Predictions of a model fitted to DFT for materials that may not exist

formula	space group	case	theory	valence band maximum below the vacuum level [eV]
Ra3Ti2O5Se2	I4/mmm	(001) surface	ML-r²SCAN+rVV10	5.2
cubic perovskite LaGaO3	-	(2 1 1)-oriented surface	ML-r²SCAN+rVV10	6.5
Ba6GdYIr2O12	P-1, No. 2	(0 0 1)-oriented surface	ML-r2SCAN	1.7
SrIn2As2	P2/m, No. 10	(2 1 0)-oriented surface	ML-r2SCAN	3.8
Zn3Al2Te6	C2	(100) surface	ML-r²SCAN+rVV10	5.4
Mn3CaV2F12	Cmm2, No. 35	(1 5 0)-oriented surface	ML-r²SCAN+U	4.6
AgCd2InS4	Cm, No. 8	(3 1 -3)-oriented surface	ML-r2SCAN	5.8
Tl2MoSe4	P21/c	(11-3) surface	ML-r²SCAN+rVV10	5.3
CaSiF6	P-1, No. 2	(0 1 0)-oriented surface	ML-r²SCAN+rVV10	9.7
Cs4InZrBi4	Pnma	(011) surface	ML-r2SCAN	2.7
OsO2	Pna21	(100) surface	ML-r²SCAN+U	5.6
elpasolite K2NaFeF6	-	(1 0 0)-oriented surface	ML-r2SCAN	5.7